1. C14H12O8N4 (space group P-1): ML-DFT-HSE06 estimated energy band gap 3.28 eV
2. Rb2Zn2ThSeS4 (space group Cmcm): ML-GW (G0W0 from r2SCAN) estimated energy band gap 3.24 eV
3. BeLiRbH4 (space group Pnma): ML-DFT-HSE06 estimated energy band gap 5.70 eV
4. Bi5In6Sc4AsP4 (space group P2/m): ML-G0W0 with spin-orbit coupling estimated energy band gap 0.32 eV
5. HfGeIn (space group P-62m): ML-DFT-HSE06 estimated energy band gap 0.00 eV
6. WSc2O6 (space group P321): ML-G0W0 with spin-orbit coupling estimated energy band gap 4.88 eV
7. InSc6BSe12 (space group P4/mmm): ML-DFT-HSE06 estimated energy band gap 0.75 eV
8. PbSi53 (space group F-43m): ML-DFT-HSE06 estimated energy band gap 0.88 eV
9. Cs5S3 (space group I4/m): ML-G0W0 with spin-orbit coupling estimated energy band gap 2.75 eV
10. Zr3La3AsO13 (space group P-1): ML-DFT-HSE06 estimated energy band gap 4.85 eV
11. TlCeMn2Cl6 (space group R3): ML-DFT-HSE06 estimated energy band gap 4.06 eV
12. Ca5SiGeP2 (space group Cmce): ML-DFT-HSE06 estimated energy band gap 0.27 eV